Neural-network predictions (not simulated directly).

* Mo₆Nb₅Zr in #71: ML-r²SCAN density 9.2 g/cm³
* Br₄Cl₂K₂Pd in #139: ML-r2SCAN+rVV10 vibrational free energy (100 K) 13.7 meV/atom
* Cl₄Cs₅I in #12: ML-r2SCAN+rVV10 shifted to the HSE06 gap efficiency of an ideal solar cell 0.5 μm thick by direct absorption 0.0 %
* (101̄0) H₆HfRb₂ surface in #164: ML-r²SCAN predicted gap at face 3.34 eV
* BiCrO₆Sr₂ in #87, at 300 K: ML-r2SCAN+U tunnelling percent of conductivity 18.3
* SrPt2CuSi2 in P-3m1: ML-r²SCAN states at Fermi level 0.334 per eV per atom
* Mg2ZnS3 in Pnma, (013) surface: ML-r2SCAN+rVV10 tensile surface stress averaged over directions 0.13 N/m
* glassy niobium-tellurium-selenium (12 at.% Nb, 79 at.% Te and 9 at.% Se): ML-r2SCAN+rVV10 (remark: a learned potential made the glass) mean coordination 2.7
* AlAs₂LuSn₄V₈ in #123: ML-r²SCAN bulk over shear modulus 1.48
* AgCaO₅Pu in #15: ML-r²SCAN cohesive energy 5.08 eV/atom
* DyMg5Al3In2Ga in C2/c: ML-r²SCAN universal anisotropy index 0.244
* O₅Ra₃SSc₂ in #123, at 300 K: ML-r²SCAN frequency below which heat is carried (50%) 57.0 cm-1